AgYTe$_{2}$ (001) (P$\bar{4}$2$_{1}$m) on NaCl (100) (Fm$\bar{3}$m) by ML-r2SCAN+rVV10 => shortest distance across 2.94 Å
I4/mcm RbN3(112) on P-4m2 HgCdTe2(001) [zincblende (100)] by ML-r2SCAN+rVV10 => shortest distance across 2.58 Å
TmN (100) (Fm$\bar{3}$m) on Sr$_{2}$PdO$_{3}$ (001) (Immm) by ML-r2SCAN+rVV10 => shortest distance across 2.33 Å
AlInP$_{2}$ (112) (P$\bar{4}$m2) [zincblende (110)] on BeSe (110) (F$\bar{4}$3m) by ML-r2SCAN+rVV10 => shortest distance across 2.17 Å
Pm-3m BaSnO3(110) on R-3 CaSnO3(0001) by ML-r2SCAN+rVV10 => shortest distance across 2.33 Å
Au (111) (Fm$\bar{3}$m) on Sc$_{5}$C$_{3}$N (0001) (P6$_{3}$/mmc) by ML-r2SCAN+rVV10 => shortest distance across 2.56 Å
P-3m1 ZrTe2(0001) on P-4m2 InGaAs2(100) [zincblende (110)] by ML-r2SCAN+rVV10 => shortest distance across 3.46 Å
P213 RuGe(110) on R-3m CuCrO2(1-102) by ML-r2SCAN+rVV10 => shortest distance across 1.95 Å
Ni$_{2}$B (110) (I4/mcm) on SiO$_{2}$ (110) (I$\bar{4}$2d) by ML-r2SCAN+rVV10 => shortest distance across 1.80 Å
I4/mcm Ta2Si(112) on P-3m1 Sb2Te(0001), fit 2 by ML-r2SCAN+rVV10 => shortest distance across 2.67 Å
LaPd$_{3}$ (110) (Pm$\bar{3}$m) on Ti$_{3}$AlN (100) (Pm$\bar{3}$m), lattice match 2 by ML-r2SCAN+rVV10 => shortest distance across 2.36 Å
K (100) (Im$\bar{3}$m) on AlSb (111)B (F$\bar{4}$3m), lattice match 2 by ML-r2SCAN+rVV10 => shortest distance across 3.24 Å
HfN (100) (Fm$\bar{3}$m) on La$_{2}$O$_{3}$ (110) (Ia$\bar{3}$) by ML-r2SCAN+rVV10 => shortest distance across 2.03 Å
Ag (110) (Fm$\bar{3}$m) on CuGaS$_{2}$ (101) (I$\bar{4}$2d) by ML-r2SCAN+rVV10 => shortest distance across 2.46 Å
Ba$_{2}$ZrS$_{4}$ (001) (I4/mmm) on Cu$_{2}$S (101) (P4$_{3}$2$_{1}$2) by ML-r2SCAN+rVV10 => shortest distance across 2.21 Å
PdTe (10$\bar{1}$0) (P6$_{3}$/mmc) on Al$_{6}$O (01$\bar{1}$2) (R$\bar{3}$m) by ML-r2SCAN+rVV10 => shortest distance across 2.48 Å